Output of a DFT surrogate (not first-principles results):

With ML-DFT-r2SCAN, we obtain for RuB2 on CdZnTe2(001) an interface energy of 1.6 J/m². Calculations on the europium–indium arsenide (100) interface with ML-DFT-r2SCAN yield an interface energy of -3.6 J/m². With ML-DFT-r2SCAN, we obtain for the chromium diboride–Ga$_{2}$AsSb(110) interface an interface energy of 1.5 J/m². With ML-DFT-r2SCAN, we obtain for the CuZn–zinc oxide (000$\bar{1}$) interface an interface energy of 1.1 J/m². With ML-DFT-r2SCAN, we obtain for the ZrW$_{2}$–aluminum nitride (0001) interface an interface energy of 1.8 J/m². With ML-DFT-r2SCAN, we obtain for the vanadium aluminum carbide–6H-SiC(0001) interface an interface energy of 0.5 J/m². With ML-DFT-r2SCAN, we obtain for the HfMo$_{2}$–zinc telluride (110) interface an interface energy of 0.9 J/m². Calculations on VRh on O-terminated diamond(111) with ML-DFT-r2SCAN yield an interface energy of -4.8 J/m². Calculations on the Nb$_{3}$Ga–O-terminated diamond(111) interface with ML-DFT-r2SCAN yield an interface energy of -4.8 J/m². Calculations on the VZn$_{3}$–cadmium sulfide (000$\bar{1}$) interface with ML-DFT-r2SCAN yield an interface energy of 0.4 J/m². Calculations on the platinum digermanide–gallium nitride (0001) interface with ML-DFT-r2SCAN yield an interface energy of 1.4 J/m². With ML-DFT-r2SCAN, we obtain for VSi2 on GaAs(001) an interface energy of 1.7 J/m². Calculations on the nickel disilicide–N-terminated diamond(100) interface with ML-DFT-r2SCAN yield an interface energy of 2.8 J/m². Calculations on Co on Ge(001) with ML-DFT-r2SCAN yield an interface energy of 1.7 J/m². Calculations on the palladium diarsenide–gallium nitride (10$\bar{1}$0) interface with ML-DFT-r2SCAN yield an interface energy of 1.9 J/m². With ML-DFT-r2SCAN, we obtain for the Ti$_{4}$P$_{3}$–SiGe(110) interface an interface energy of 1.2 J/m².